(111) Pd<sub>20</sub>Mg<sub>3</sub>As<sub>6</sub> surface (F-43m, #216) by ML-BEEF-vdW, on RPBE's structures => ΔE<sub>ads</sub> of H* (DFT, BEEF-vdW) -0.28 eV
CsGaHg<sub>2</sub>Cl<sub>4</sub> (Pbcn, #60) by ML-r2SCAN+rVV10 => formation enthalpy -1.27 eV per atom
Al<sub>5</sub>FeZr<sub>3</sub> (P-3m1, #164) by ML-r²SCAN => Drude plasma frequency 2.19 eV
(110) cobalt(III) oxide surface (Pccn, #56) by ML-r2SCAN+rVV10 => E<sub>vac</sub> − E<sub>VBM</sub> 5.88 eV
LiBN (P63/mmc), neutral B vacancy, B-rich by ML-r²SCAN => ΔE<sub>f</sub> 2.72 eV
cubic FeS<sub>2</sub>(100)/monoclinic Ag<sub>2</sub>SiS<sub>3</sub>(001) heterojunction by ML-r2SCAN+rVV10 with HSE06 band edges => hole barrier from FeS<sub>2</sub> into Ag<sub>2</sub>SiS<sub>3</sub> -0.06 eV
(411) Ti<sub>4</sub>Ru<sub>5</sub> surface (I4/mmm, #139) by ML-r²SCAN => E<sub>vac</sub> − E<sub>F</sub> 4.04 eV
(010) W<sub>5</sub>Ti<sub>4</sub>Li surface (C2/m, #12) by ML-r²SCAN => E<sub>vac</sub> − E<sub>F</sub> 4.37 eV
ZnRhIr<sub>2</sub> (C2/m, #12) by ML-r²SCAN => formation enthalpy -0.14 eV per atom
melt-quenched amorphous Si<sub>0.54</sub>Y<sub>0.41</sub>Ti<sub>0.05</sub>O<sub>1.419</sub>N<sub>0.25</sub> by ML-r²SCAN (remark: a learned potential made the glass) => predicted energy gap including band tails 2.97 eV
melt-quenched amorphous Sn<sub>34</sub>Se<sub>66</sub> by ML-r2SCAN+rVV10 (remark: a learned potential made the glass) => density 5.14 g/cm3
CaLa3S4 (Cmmm) by ML-r2SCAN+rVV10 => elastic shear modulus 43.9 GPa
(20-21) Pd<sub>8</sub>CrLaSe<sub>4</sub> surface (P6<sub>3</sub>/mmc, #194) by ML-r²SCAN => specific surface energy 0.91 J/m²
Zr<sub>2</sub>SrO<sub>5</sub> (P2<sub>1</sub>/c, #14) by ML-r²SCAN => effective mass of electrons 1.63 mₑ
K2CeInSe4S4 (P-1), (011) surface by an ML model of the study of adsorption in HSE06+D4 (starting from r2SCAN+rVV10's structures) => CO adsorption energy (HSE06+D4) -0.34 eV
(0001) Y<sub>2</sub>Ga<sub>2</sub>SrO<sub>7</sub> surface (R32, #155) by ML-r²SCAN => E<sub>vac</sub> − E<sub>VBM</sub> 4.24 eV
Nb<sub>16</sub>HgCa<sub>7</sub>O<sub>32</sub> (Cm, #8) by ML-PBEsol+U (remark: without LO-TO splitting) => top zone-centre optical mode 709 cm-1
melt-quenched amorphous (SiO<sub>2</sub>)<sub>0.895</sub>(Al<sub>2</sub>O<sub>3</sub>)<sub>0.055</sub>(Y<sub>2</sub>O<sub>3</sub>)<sub>0.05</sub> by an ML model of a learned potential => density 2.45 g/cm3
TaHo<sub>3</sub>O<sub>7</sub> (C222<sub>1</sub>, #20), Ta self-interstitial (Ta<sub>i</sub>), in the growth that favours it most by ML-r2SCAN with HSE06 band edges (remark: further charges may be stable) => defect formation energy at mid-gap -0.18 eV
CaGd<sub>2</sub>BaO<sub>5</sub> (Pnma, #62), at 300 K by ML-r²SCAN => isotopically pure lattice thermal conductivity 2.52 W/(m K)
Al<sub>2</sub>AuBa (Pmm2, #25) by ML-r²SCAN => elastic shear modulus 27.3 GPa
TiScN<sub>2</sub> (I4<sub>1</sub>/amd, #141), neutral Sc vacancy (VSc), Sc-rich by ML-r²SCAN => ΔE<sub>f</sub> 4.39 eV
PbTiO<sub>3</sub>/LaScO<sub>3</sub> heterojunction on PbTiO<sub>3</sub>(001) by an ML model of a dielectric-dependent hybrid + spin-orbit coupling (remark: this method failed a lab check) => electron barrier from PbTiO<sub>3</sub> into LaScO<sub>3</sub> 2.81 eV
(100) FeY<sub>4</sub>SiGe<sub>5</sub> surface (C2/m, #12) by an ML model of the study of adsorption in HSE06 (starting from r2SCAN's structures) => HSE06 ΔE<sub>ads</sub>(H) -0.46 eV
Nb<sub>3</sub>Ge/AlGaAs<sub>2</sub>(001) stack by ML-r2SCAN with HSE06 band edges (remark: this method failed a lab check) => n-type SBH 0.86 eV
(10-14) lithium tin trichloride surface (R3c, #161) by ML-r²SCAN => specific surface energy 0.16 J/m²
In<sub>2</sub>Rh (Fm-3m, #225) by ML-r²SCAN => bulk elastic modulus 108 GPa
Al<sub>4</sub>C<sub>2</sub>TeS (I-4, #82), C vacancy (VC), in the growth that favours it most by ML-r2SCAN with HSE06 band edges (remark: further charges may be stable) => defect formation energy at mid-gap 1.50 eV
AgMg(110)/YF<sub>3</sub>(010) (β-YF3 structure) by ML-r2SCAN+rVV10 (remark: this method failed a lab check) => W<sub>sep</sub> 0.43 J/m²
(010) Rb<sub>2</sub>CsAs surface (P1, #1) by ML-r²SCAN => specific surface energy 0.17 J/m²
MnSrO<sub>2</sub> (Pmmn, #59), at 300 K by ML-r2SCAN+U => isotopically pure lattice thermal conductivity 3.7 W/(m K)
amorphous Si68Ba19Ca13 oxynitride with 54% N by ML-r2SCAN with HSE06's shift (remark: a learned potential made the glass; this method failed a lab check) => predicted Tauc band gap 4.49 eV